Within ML-r2SCAN, RhNi₂Fe₂ [#12] is found to have a B of 200 GPa.